Predictions of a model fitted to DFT for possibly hypothetical materials (not simulated directly)

ML-r²SCAN run on Sr10AlTi8TaSi10O50 [P-1] finished: incompressibility = 127 GPa
ML-HSE06 + SOC run on Zn0.9375Mg0.0625Se/GaAs on GaAs(001) (remark: this method failed a lab check) finished: conduction-band offset (GaAs minus Zn0.9375Mg0.0625Se) = -0.11 eV
ML-r²SCAN+rVV10 with HSE06 band edges run on ordered CdSe0.2S0.8 [R3m], Na replacing Cd (Na_Cd), Δμ at the growth limit of lowest defect ΔHf (remark: further charges may be stable) finished: formation energy with the Fermi level at midgap = 0.56 eV
ML-r²SCAN run on K2Cu2SnTe4 [P4/nmm] finished: estimated electronic band gap = 0.14 eV
ML-r²SCAN+rVV10 run on Si(100) with a SrHfO3(001) overlayer, fit 4 (remark: this method failed a lab check) finished: work of separation = 1.60 J/m²
ML-GGA-PBEsol run on Sc6CoRh5 [Cmmm] finished: shear elastic modulus = 64 GPa
ML-r²SCAN with HSE06 band edges run on Sr2Si [Pnma], Na replacing Sr (Na_Sr), Δμ at the growth limit of lowest defect ΔHf (remark: further charges may be stable) finished: formation energy with the Fermi level at midgap = 0.52 eV
ML-r²SCAN, quasi-harmonic to first order run on Lu2VC3 [P-3m1] finished: direction-averaged linear expansion coefficient αL(300 K) computed with the r2SCAN functional = 8.0 10⁻⁶/K
ML-r²SCAN+rVV10 run on (Au4SeS2)(Au4S3)2 [Cm] finished: shear elastic modulus = 11.3 GPa
ML-r²SCAN+rVV10 run on amorphous TiO2-Nb2O5 (molar ratio 85.7:14.3) (remark: a learned potential made the glass) finished: E_form = -3.17 eV/atom
ML-r²SCAN run on Nb2Ag2C(0001) [R-3m] finished: γ_surf = 0.93 J/m²
ML-r²SCAN run on Ge(111)–LaSi2 interface finished: specific interface energy γi = -0.14 J/m²